Machine-learning estimates, not calculations

1. m-HfO2, nearest-neighbour pair of the W_Hf substitutional defect and C at a site normally held by O: estimated HSE06 (remark: shallow levels aren't counted) thermodynamic 0/-1 level above the valence band 3.77 eV